Learned estimates of DFT results:

According to ML-r2SCAN+rVV10, PbSe(100) on an InP(110) substrate (remark: this method failed a lab check) has an interface separation energy of 0.53 J m-2.
According to ML-r2SCAN+rVV10, HfRu(110) on a CaMg2Sb2(0001) substrate (remark: this method failed a lab check) has an interface separation energy of 1.88 J m-2.